Machine-learning estimates, not calculations

zinc-blende indium monophosphide in F-43m, no. 216, niobium–nitrogen complex ($\mathrm{Nb_{In}}$–$\mathrm{N_{P}}$); estimated HSE06 hybrid DFT (remark: shallow levels aren't counted); trap level E$_t$ − E$_v$ (2+/+): 0.53 eV
alpha-quartz silicon(IV) oxide in P3$_2$21, no. 154, vacancy–phosphorus complex ($\mathrm{V_{Si}}$–$\mathrm{P_{O}}$); ML-predicted HSE06 hybrid DFT (remark: shallow levels aren't counted); acceptor ionization energy (0/-): 4.26 eV
Si$_2$N$_2$O (disilicon dinitride oxide) in Cmc2$_1$, no. 36, tellurium–magnesium complex ($\mathrm{Te_{O}}$–$\mathrm{Mg_{Si}}$); ML-estimated HSE06 hybrid DFT (remark: shallow levels aren't counted); trap level E$_t$ − E$_v$ (3+/2+): 0.87 eV
4H-carborundum, chlorine–beryllium complex ($\mathrm{Cl_{Si}}$–$\mathrm{Be_{Si}}$); ML-estimated HSE06 hybrid DFT (remark: shallow levels aren't counted); trap level E$_t$ − E$_v$ (+/0): 1.47 eV
c-elemental silicon, copper–arsenic complex ($\mathrm{Cu_{i}}$–$\mathrm{As_{Si}}$); ML-predicted HSE06 hybrid DFT (remark: shallow levels aren't counted); trap level E$_t$ − E$_v$ (2+/+): 0.57 eV
α-Al2O3 in R-3c, Be on Al's site next to Li on Al's site; ML-estimated HSE06 hybrid DFT (remark: shallow levels aren't counted); trap level E$_t$ − E$_v$ (2-/3-): 2.56 eV
molybdenite (moly disulfide) in P6$_3$/mmc, no. 194, titanium–beryllium complex ($\mathrm{Ti_{Mo}}$–$\mathrm{Be_{Mo}}$); ML-HSE06 hybrid DFT (remark: shallow levels aren't counted); acceptor ionization energy (0/-): 0.03 eV
monoclinic zirconium(IV) oxide in P2$_1$/c, no. 14, cadmium–barium complex ($\mathrm{Cd_{Zr}}$–$\mathrm{Ba_{Zr}}$); ML-estimated HSE06 hybrid DFT (remark: shallow levels aren't counted); trap level E$_t$ − E$_v$ (+/0): 0.61 eV
zircon-type hafnium(IV) silicate, zinc–boron complex ($\mathrm{Zn_{Hf}}$–$\mathrm{B_{Hf}}$); surrogate HSE06 hybrid DFT (remark: shallow levels aren't counted); trap level E$_t$ − E$_v$ (2-/3-): 1.94 eV
monoclinic gallium sesquioxide, tantalum–calcium complex ($\mathrm{Ta_{Ga}}$–$\mathrm{Ca_{Ga}}$); ML-predicted HSE06 hybrid DFT (remark: shallow levels aren't counted); trap level E$_t$ − E$_v$ (+/0): 3.81 eV
HfZrO4 in Pc, Mn on Zr's site next to interstitial O, an ordered alloy; surrogate HSE06 hybrid DFT (remark: shallow levels aren't counted); trap level E$_t$ − E$_v$ (2+/+): 0.88 eV
2H-aluminium nitride, vacancy–silicon complex ($\mathrm{V_{Al}}$–$\mathrm{Si_{N}}$); ML-estimated HSE06 hybrid DFT (remark: shallow levels aren't counted); trap level E$_t$ − E$_v$ (3-/4-): 4.84 eV
cubic Y2O3 in Ia-3, C on Y's site next to a vacancy of O; estimated HSE06 hybrid DFT (remark: shallow levels aren't counted); trap level E$_t$ − E$_v$ (-/2-): 4.42 eV
monoclinic hafnium(IV) oxide, sulfur–manganese complex ($\mathrm{S_{O}}$–$\mathrm{Mn_{Hf}}$); ML-HSE06 hybrid DFT (remark: shallow levels aren't counted); trap level E$_t$ − E$_v$ (3+/2+): 1.45 eV
zinc-blende gallium monophosphide, chlorine–fluorine complex ($\mathrm{Cl_{i}}$–$\mathrm{F_{P}}$); ML-predicted HSE06 hybrid DFT (remark: shallow levels aren't counted); trap level E$_t$ − E$_v$ (+/-): 1.57 eV
rhombohedral lanthanum aluminium oxide in R-3c, no. 167, magnesium–lithium complex ($\mathrm{Mg_{Al}}$–$\mathrm{Li_{Al}}$); ML-predicted HSE06 hybrid DFT (remark: shallow levels aren't counted); acceptor ionization energy (0/-): 0.7 eV
bixbyite diindium trioxide in Ia-3, no. 206, carbon–molybdenum complex ($\mathrm{C_{i}}$–$\mathrm{Mo_{In}}$); ML-HSE06 hybrid DFT (remark: shallow levels aren't counted); trap level E$_t$ − E$_v$ (+/0): 2.43 eV
β-trisilicon tetranitride, complex of vanadium in an interstitial position and a substitutional hafnium impurity at the silicon site; estimated HSE06 hybrid DFT (remark: shallow levels aren't counted); trap level E$_t$ − E$_v$ (-/2-): 5.23 eV
rutile titanium(IV) oxide in P4$_2$/mnm, no. 136, nitrogen–tin complex ($\mathrm{N_{i}}$–$\mathrm{Sn_{Ti}}$); surrogate HSE06 hybrid DFT (remark: shallow levels aren't counted); trap level E$_t$ − E$_v$ (+/0): 1.85 eV
diamond (carbon), potassium–beryllium complex ($\mathrm{K_{i}}$–$\mathrm{Be_{C}}$); estimated HSE06 hybrid DFT (remark: shallow levels aren't counted); acceptor ionization energy (0/-): 1.62 eV
tetragonal strontium titanium trioxide, vacancy–hafnium complex ($\mathrm{V_{Sr}}$–$\mathrm{Hf_{Sr}}$); ML-estimated HSE06 hybrid DFT (remark: shallow levels aren't counted); acceptor ionization energy (0/-): 3.34 eV
wurtzite GaN in P63mc, Cd on Ga's site next to interstitial Co; estimated HSE06 hybrid DFT (remark: shallow levels aren't counted); trap level E$_t$ − E$_v$ (2+/+): 0.53 eV